Machine-learning estimates, not calculations

| Compound | Symmetry | Case | Theory | Remark | Result |
|---|---|---|---|---|---|
| fluorite CaF2 | - | magnesium atom occupying a calcium site paired with a fluorine interstitial | ML-estimated HSE06 | - | binding energy with the Fermi level at the conduction band's bottom 0.05 eV |
| HfZrO4 | Pc | C_Hf-W_Zr pair, an ordered alloy | ML-estimated HSE06 | - | defect-pair binding energy for C_Hf(0) + W_Zr(+2) → C_Hf–W_Zr(+2) 1.09 eV |
| monoclinic HfO2 | - | F on O's site next to interstitial Cu | surrogate HSE06 | shallow levels aren't counted | depth of the +2/0 level below the CBM 1.2 eV |
| β-Ga2O3 | - | interstitial Co in charge state +2 | surrogate HSE06 | - | hopping barrier for long-range diffusion 0.37 eV |
| tetragonal SrTiO3 | I4/mcm | Fe on Ti's site next to Hf on Sr's site | ML-predicted HSE06 | - | binding energy (positive if they attract) (Fe_Ti(-1) + Hf_Sr(+2) → Fe_Ti–Hf_Sr(+1)) 0.11 eV |
| diamond cubic Si | - | interstitial Co paired with a N_i interstitial | surrogate HSE06 | shallow levels aren't counted | ε(+1/0) − E_V 0.19 eV |
| rutile TiO2 | - | B_Ti-V_O complex | ML-predicted HSE06 | - | pair binding energy at total charge 0 0.37 eV |
| wurtzite ZnO | - | Cl_O substitutional defect directly beside the Ni interstitial | surrogate HSE06 | - | binding energy of the +3 complex -1.14 eV |
| sapphire (Al2O3) | - | 1NN complex of an extra Cr atom between lattice sites with Fe substituting for Al | ML-predicted HSE06 | shallow levels aren't counted | transition level above valence band (+1/0) 4.1 eV |
| bulk hexagonal BN | - | Sc on the B site beside In substituting for B | ML-HSE06 | - | binding energy of the +1 complex 0.73 eV |
| litharge-type SnO | - | Mo_Sn-Y_Sn pair | ML-HSE06 | shallow levels aren't counted | position of the +2/+1 level above the VBM 0.24 eV |
| α-quartz SiO2 | - | nearest-neighbor pair of a Na atom at an interstitial site and a Cu atom at an interstitial site | ML-HSE06 | - | binding energy (positive if they attract) (between neutral defects) 3.96 eV |
| hexagonal La2O3 | P-3m1 | manganese atom occupying a lanthanum site beside bromine in place of one oxygen atom | ML-HSE06 | shallow levels aren't counted | E(+1/0) − E_VBM 2.37 eV |
| zinc-blende GaAs | F-43m | complex of F at an As site and a P_Ga substitution | surrogate HSE06 | - | binding energy of the +2 complex 1.39 eV |
| wurtzite GaN | P63mc | C_N-Hf_Ga pair | estimated HSE06 | shallow levels aren't counted | ε(+1/0) measured down from the conduction band edge 2.88 eV |
| germanium | - | nearest-neighbour pair of C occupying one Ge site and one Fe atom in an interstitial position | ML-HSE06 | shallow levels aren't counted | (+1/0) level measured from the valence band maximum 0.47 eV |
| bixbyite Y2O3 | - | Nb at an Y site beside Ga replacing an Y atom | ML-HSE06 | - | equilibrium binding energy at mid-gap 0.48 eV |
| beta-Si3N4 | P63/m | empty N lattice site and an empty N lattice site side by side | ML-predicted HSE06 | - | pair binding energy (v_N(-1) + v_N(-1) → v_N–v_N(-2)) 0.9 eV |
| bixbyite Sc2O3 | - | O vacancy in the first coordination shell of Ba occupying one Sc site | ML-estimated HSE06 | shallow levels aren't counted | charge transition level (+1/0) below the conduction band minimum 1.73 eV |
| CuAu-I ordered InGaAs2 | - | vacancy left by a missing Ga atom next to a single Co interstitial, an ordered alloy | estimated HSE06 | - | binding energy (Fermi level at mid-gap) 1.89 eV |
| 2H-WSe2 | - | Zr on W's site next to interstitial H | ML-predicted HSE06 | shallow levels aren't counted | transition level above valence band (0/-1) 0.13 eV |
| rutile SnO2 | - | N on O's site next to S on O's site | ML-predicted HSE06 | - | binding energy of the neutral pair 0.15 eV |
| C | Fd-3m | N occupying one C site directly beside the O interstitial | estimated HSE06 | shallow levels aren't counted | transition level above valence band (+1/-1) 2.26 eV |
| bixbyite In2O3 | - | In vacancy and a single S atom replacing O side by side | ML-estimated HSE06 | - | binding energy, neutral complex from neutral partners 3.33 eV |